## BeCoON (space group R3, #146)
ML-r²SCAN results
minimum lattice contribution to the thermal conductivity: 2.1 W/m-K

## BaSb₂F₁₂ (barium hexafluoroantimonate) (space group P1, #1)
ML-r²SCAN results
minimum lattice contribution to the thermal conductivity: 0.56 W/m-K